Predictions of a model fitted to DFT for materials that may not exist:

When tetragonal ZrNbSi [I4/mmm, #139] is calculated with ML-DFT (r2SCAN), the ε″ (interband, 5 eV) is 9.2.

We ran ML-DFT (r2SCAN) on monoclinic V₂Ga₃Ge [C2/m, #12] and found that its ε″ (interband, 5 eV) is 15.5.

When monoclinic Sr₁₈NiPd₂Au₃ [C2, #5] is calculated with ML-DFT (r2SCAN), the ε″ (interband, 5 eV) is 2.06.

We ran ML-DFT (r2SCAN) on trigonal CaZrNi₂Si₂ [P-3m1, #164] and found that its ε″ (interband, 5 eV) is 7.48.